Estimates, from a fitted model

For each compound: ML-estimated fusion temperature [K]; ML-estimated enthalpy of formation ΔH_f [eV/atom]
Ge12Se = 860 -0.03
Nd-Os-Fe compound Nd₂₆Os₈Fe₉ = 1089 -0.10
MnSe₄Cu₂Si = 1137 -0.52
titanium selenide (Ti₂Se₃) (P2₁/m) = 1569 -1.3
KReS4 = 865 -0.67
strontium germanide (SrGe₆) = 833 -0.22
FePtGe = 1179 -0.32
iron phosphide (Fe₁₂P₅) = 1389 -0.42